Approximate values: calculated results with some random noise added.

Note on C on O's site next to La on Zr's site in HfZrO4 (Pc, an ordered alloy): binding energy E_b (C_O^+1 + La_Zr^-1 -> (C_O-La_Zr)^0, positive = bound) with approximate PBE0 is about 1.0 eV.
The entry for Ga on Si's site next to S on C's site in 4H-SiC (P63mc) records the approximate DFT-r2SCAN binding energy E_b (Ga_Si^-1 + S_C^+2 -> (Ga_Si-S_C)^+1, positive = bound) as 1.23 eV.
We report the approximate DFT-HSE06 binding energy E_b (F_O^+1 + V_Hf^-1 -> (F_O-V_Hf)^0, positive = bound) for a pair made of the Hf vacancy and F replacing O (V_Hf–F_O) in ordered Hf0.5Zr0.5O2 (Pc, monoclinic, an ordered alloy) (remark: the host may rearrange around F_O–v_Hf(0); F_O–v_Hf can rearrange into a lower defect; the host may rearrange around v_Hf(-1); v_Hf can rearrange into a lower defect) as about 1.01 eV.
For reference, the approximate DFT-HSE06 binding energy E_b (E_F at the CBM, positive = bound) for Si on As's site next to a vacancy of Ga in zinc-blende GaAs (F-43m) (remark: Si_As–v_Ga can rearrange into a lower defect; v_Ga can rearrange into a lower defect) is about -0.97 eV.
For the binding energy E_b (O_As^+1 + V_Ga^-1 -> (O_As-V_Ga)^0, positive = bound) for O on As's site next to a vacancy of Ga in zinc-blende GaAs (F-43m) (remark: v_Ga can rearrange into a lower defect), the approximate DFT-r2SCAN value is 0.9 eV.
